# Surrogate-model predictions for possibly hypothetical materials (not calculations)

We ran ML-r²SCAN with hybrid band edges on amorphous Y0.9Ga0.1O1.5 on 4H-SiC (remark: a learned potential made the glass; this method failed a lab check) and found that its conduction-band offset (Y0.9Ga0.1O1.5 minus 4H-SiC) is -0.1 eV.

We ran ML-r²SCAN+rVV10 with HSE06 band edges on P substituting for Se in gallium selenide (R3m) (remark: further charges may be stable) and found that its charge-state transition level (0/1+) referenced to the VBM is 0.0 eV.

When BaSnGe (P63/mmc) is calculated with ML-r2SCAN meta-GGA, the predicted E_g is 0.0 eV.

When In4Pd2ZnAg (R-3m) is calculated with ML-r2SCAN meta-GGA, the predicted E_g is 0.0 eV.

We ran ML-r²SCAN+rVV10 on LaB2O4Cl(0 1 0) (P-1) and found that its ionization potential (IP) is 7.8 eV.

We ran ML-r²SCAN+rVV10 on LiZnAg6(1 -1 0) (P-1) and found that its surface energy per unit area is 1.1 J m⁻².

We ran ML-r²SCAN+U+rVV10 on chromium arsenate(1 1 2) (Cmcm) and found that its ionization potential (IP) is 7.1 eV.

We ran ML-r²SCAN+rVV10 with HSE06 band edges on a missing P atom in Y7TlP8 (F-43m) (defect formation energy minimized over growth conditions) (remark: further charges may be stable) and found that its E_form (E_F at midgap) is 1.1 eV.

We ran ML-r²SCAN+rVV10 on CsTl2Ge2(0 0 1) (I4/mmm) and found that its work function Φ is 2.3 eV.

We ran ML-r2SCAN meta-GGA on the amorphous SiO2/HfO2 interface modified by an oxide layer of 50 at.% U and 50 at.% P on a cation basis (remark: a learned potential made the glass; this method failed a lab check; the HfO2 is largely crystalline) and found that its V_th shift is -0.44 V.

We ran ML-r²SCAN+U+rVV10 on Zn5Mn3O8 (Pm) (remark: without LO-TO splitting) and found that its highest-frequency Γ mode without LO–TO splitting is 561 1/cm.

When In0.9375Al0.0625As0.5P0.5/InAlAs (In fraction 0.0625) on a (110) Cd0.125Mg0.875Se substrate is calculated with ML-HSE06 + spin-orbit coupling (remark: this method failed a lab check), the valence-band offset (In0.9375Al0.0625As0.5P0.5 minus In0.0625Al0.9375As) is 0.2 eV.

When Ag2AuNpO6 (C2/m) is calculated with ML-r2SCAN meta-GGA, the hole mass is 2.1 m0.

When LiZrCrCu4S6 (Imm2) is calculated with ML-r2SCAN meta-GGA (remark: without LO-TO splitting), the highest-frequency Γ mode without LO–TO splitting is 427 1/cm.

When Co2AlRh3Se2S6 (R-3m) is calculated with an ML model of an optimally tuned hybrid with spin-orbit coupling, the predicted E_g is 1.2 eV.

We ran ML-r2SCAN meta-GGA on TaCr2/CdTe (001) and found that its specific interfacial energy is 1.2 J m⁻².

When the V3B4 (110) (Immm)/PbTiO3 (100) (P4mm) contact is calculated with ML-r²SCAN+rVV10 with HSE06 band edges (remark: this method failed a lab check), the electron Schottky barrier is 0.5 eV.

When BaTi0.5Ge0.5O3/LaAl0.25Sc0.75O3 on a (001) LaGaO3 substrate is calculated with an ML model of a dielectric-dependent hybrid + spin-orbit coupling (remark: this method failed a lab check), the conduction-band offset (LaAl0.25Sc0.75O3 minus BaTi0.5Ge0.5O3) is 1.9 eV.

We ran ML-r²SCAN+U+rVV10 on Rb4Bi2MnCl12 (P-1) and found that its electron effective mass is 1.1 m0.

We ran ML-HSE06 + spin-orbit coupling on MgSSe (Se fraction 0.6875)/In0.8125Al0.1875As0.6875Sb0.3125 on a (001) InP substrate (remark: this method failed a lab check) and found that its conduction-band offset (In0.8125Al0.1875As0.6875Sb0.3125 minus MgS0.3125Se0.6875) is -0.8 eV.

When O on P's site in MgGeP2 (I-42d) is calculated with ML-r²SCAN with HSE06 band edges (remark: further charges may be stable), the charge-state transition level (1-/0) referenced to the VBM is 1.2 eV.

We ran ML-r²SCAN+rVV10 with HSE06 band edges on Pnnm OsAs2(010) on P42/mnm MgF2(110) and found that its valence-band offset (OsAs2 minus MgF2) is 5.4 eV.

When Na on Ni's site in RbNaNiAs2 (Cmcm) (in the growth that favours it most) is calculated with ML-r²SCAN+rVV10 with HSE06 band edges (remark: further charges may be stable), the E_form (E_F at midgap) is 1.2 eV.

When RbH20C21N13O4 (P-1) is calculated with ML-HSE06 hybrid DFT, the predicted E_g is 4.0 eV.

We ran ML-r²SCAN+rVV10 on ordered RaSe0.25S0.75 (Cmmm) (300 K) and found that its isotopically pure lattice thermal conductivity is 4 W/mK.

We ran ML-r2SCAN meta-GGA on Lu2H3 (P42/mcm) and found that its incompressibility is 87 GPa.

When LiKHfO3 (P4mm) is calculated with ML-r2SCAN meta-GGA, the electron effective mass is 0.6 m0.

We ran ML-r2SCAN meta-GGA on the (010) surface of Au2HgAs2 (C2/m) and found that its surface energy per unit area is 0.4 J m⁻².

We ran ML-r²SCAN+rVV10 on Ac2Zr6RuC3N3(0 1 1) (Cmcm) and found that its work function Φ is 3.0 eV.

We ran ML-r²SCAN+rVV10 with HSE06 band edges on the Li (100) (Im-3m)/CdS (10-10) (P63mc) contact (remark: this method failed a lab check) and found that its electron Schottky barrier is -0.1 eV.

We ran ML-HSE06 + spin-orbit coupling on In0.3125Ga0.6875As0.75Sb0.25/AlGaP (Al fraction 0.1875) on a (001) GaAs substrate (remark: this method failed a lab check) and found that its conduction-band offset (Al0.1875Ga0.8125P minus In0.3125Ga0.6875As0.75Sb0.25) is 0.2 eV.

We ran ML-r2SCAN meta-GGA on La2AlRhO6 (Pmc21) and found that its formation energy is -3.0 eV per atom.